Surrogate-model predictions

| compound | theory | work of separation per unit area [J/m²] |
|---|---|---|
| D03 Fe3Al(110)/hexagonal Mg(0001) | ML-predicted r²SCAN+rVV10 | 2.13 |